At the ML-DFT-r2SCAN level, a Pb/AlP(110) Schottky contact shows an interfacial energy of 0.93 J/m^2.

According to ML-r2SCAN+rVV10 with HSE06 band edges, a Ga(010) coating on YF3(001) has an electron injection barrier of 4.17 eV.

According to ML-DFT-r2SCAN, amorphous Si0.51Ge0.41Ti0.08Ox (remark: a learned potential made the glass) has an ε(0) of 4.84.

At the ML-r2SCAN+rVV10, from the Fermi surface level, CoSc2ZrO2N2 (P1) shows a ⟨ωp⟩ of 1.12 eV.

According to ML-r2SCAN+rVV10, a Be(0001) coating on TaB(101) (remark: this method failed a lab check) has an interfacial work of separation of 3.65 J/m^2.

According to ML-r2SCAN with hybrid band edges, amorphous ZnO on Si (remark: a learned potential made the glass; this method failed a lab check) has a conduction band offset of the insulator with respect to the semiconductor of -0.93 eV.

According to ML-r2SCAN+rVV10, Rb2PaBr6 (P-31c) has an estimated energy band gap of 1.21 eV.

According to ML-DFT-r2SCAN, CaAuZnAl2 (I4mm) has a bare plasma frequency ωpl of 6.23 eV.

According to ML-DFT-HSE06, substitutional N on the O site in AgScO2 (R-3m) (remark: further charges may be stable) has a trap level Et − Ev (1−/0) of 1.09 eV.

According to ML-DFT-HSE06, Ca2MnV3O8 (C2/m) has an ε_inf of 4.42.

At the ML-r2SCAN+rVV10 level, Na3VSe4 (R3c) shows an estimated energy band gap of 1.29 eV.

At the ML model of a dielectric-dependent hybrid + SOC level, the KTa0.5Sb0.5O3/KTaO3 heterojunction, coherently strained to (001)-oriented KNbO3 (remark: this method failed a lab check) shows a conduction band offset of the second layer with respect to the first layer of -0.90 eV.

According to ML-r2SCAN+rVV10 with HSE06 band edges, 1L-BiOCl/ZrSiSe (remark: this method failed a lab check) has an electron injection barrier of 0.22 eV.

According to ML-r2SCAN+rVV10 with HSE06 band edges, substitutional Se on the Br site in InBr3 (P-31m) (remark: further charges may be stable) has a trap level Et − Ev (1−/0) of 1.88 eV.

According to ML-r2SCAN+rVV10 with HSE06 band edges, Fm-3m Co2MnSi(111) on F-43m ZnS(110) (remark: this method failed a lab check) has an electron injection barrier of 1.30 eV.

According to ML-r2SCAN+rVV10, a neutral vacant K site in Ag2KNbSe4 (P-4) (at the K-rich extreme) has an E_f of 3.42 eV.

According to ML-DFT-r2SCAN, largely disordered La3Mg on an a-HfSiO4 substrate, with 2 interfacial O atoms per nm² (remark: a learned potential made the glass) has a work per unit area to separate the interface without relaxation of 2.96 J/m^2.

According to ML-r2SCAN+rVV10, cubic TiN(100)/cubic VN(100) (remark: this method failed a lab check) has an interfacial work of separation of 2.40 J/m^2.

According to ML-BEEF-vdW, on RPBE's structures, Sc4PdIr2 (0001) (R-3m) has a ΔE_ads of H* (DFT, BEEF-vdW) of -0.47 eV.

At the ML-r2SCAN with HSE06 band edges level, an interstitial K atom in Ca2MgWO6 (P21/c) (remark: further charges may be stable) shows a trap level Et − Ev (0/1+) of 4.03 eV.

At the ML-DFT-r2SCAN level, a stack with a mixed oxide of lutetium (75%) and titanium (25%) between amorphous SiO2 and amorphous HfO2 (remark: a learned potential made the glass; this method failed a lab check; the HfO2 is largely crystalline) shows a ΔVth of -0.150 V.

At the ML-DFT-r2SCAN level, Ni2AlGa (Fm-3m) (remark: without LO-TO splitting) shows a highest-frequency Γ mode without LO–TO splitting of 303 1/cm.

At the ML-r2SCAN+rVV10 level, the WAg2Se4 bilayer (remark: this method failed a lab check) shows a work of adhesion of 0.280 J/m^2.

According to ML-HSE06 + SOC, the In0.9375Ga0.0625As0.125P0.875/InGaSb (In content 12.5%) heterojunction, coherently strained to (110)-oriented InP (remark: this method failed a lab check) has a conduction band offset of the second layer with respect to the first layer of 0.38 eV.

At the ML-r2SCAN+rVV10 level, CCl3F (121) (Pnma) shows a surface energy γ of 0.09 J/m^2.

At the ML-DFT-r2SCAN level, CoGaAl (Imma) shows a formation enthalpy of -0.27 eV atom⁻¹.

At the ML-DFT-r2SCAN level, Co5Cu (P321) shows a bulk modulus of 206 GPa.

At the ML-r2SCAN+rVV10 level, hexagonal FeSn(10-10)/tetragonal TaO2(100) (remark: this method failed a lab check) shows an interfacial work of separation of 1.19 J/m^2.

According to ML-DFT-r2SCAN, NbCrN on GaN(000-1) has an interfacial energy of -0.06 J/m^2.

At the ML-DFT-r2SCAN level, La4In2Ni6S6O9 (I4/mmm) shows a modulus of rigidity (G) of 46.2 GPa.

According to ML-r2SCAN+rVV10, SrPtSb2 (Cmcm) has a formation enthalpy of -0.86 eV atom⁻¹.

According to ML-r2SCAN+rVV10, a neutral vacant Sn site in SrSnS2 (R-3m) (at the Sn-rich extreme) has an E_f of 1.47 eV.